Machine-learning estimates for materials that may not exist (not simulated directly)

Task: estimate the ML-r2SCAN meta-GGA result for InVNb2 (space group P4/mmm).
Answer: σ_abs/V for a small spherical nanoparticle in water at λ = 700–1350 nm 3.47 μm²/μm³

Q: What does ML-r2SCAN meta-GGA give for ZnRh3Ta2 (space group P-3m1)?
A: The σ_abs/V for a small spherical nanoparticle in water at λ = 700–1350 nm is 5.16 μm²/μm³.